Surrogate-model predictions

[ML-estimated r2SCAN+rVV10] CuAl2(110) [I4/mcm] deposited on AgYTe2(101) [P-42_1m] (remark: this method failed a lab check: work of separation): work of separation (WoS) = 1.04 J m⁻²
[ML-estimated r2SCAN+rVV10] TaO2(100) [P4_2/mnm] deposited on V6Si5(110) [Ibam]: work of separation (WoS) = 1.95 J m⁻²